According to ML-r2SCAN+rVV10, a C8H12N6O6(21-1) slab (P21/c) has a surface energy of 0.2 J/m².
According to ML-r2SCAN+rVV10, an AsSc4Te3(10-12) slab (P-6m2) has a surface energy of 1.0 J/m².